These calculated values have been blurred a little, so none is exact

We ran approximate HSE06 hybrid DFT on the Si_Hf-N_O associate in monoclinic HfO₂ [P2₁/c] and found that its E(3+/2+) - E_VBM is 2.32 eV.

When Mg on Hf's site next to interstitial H in HfZrO4 [Pc] (an ordered alloy) is calculated with approximate HSE06 hybrid DFT (remark: the host may rearrange around Mg_Hf–H_i(+1)), the E(+/−) - E_VBM is 0.97 eV.